formula & space group & functional & maximum on-site magnetic moment [μB] \\
\hline
VMnN & P4/nmm & ML-DFT-r2SCAN & 3.22 \\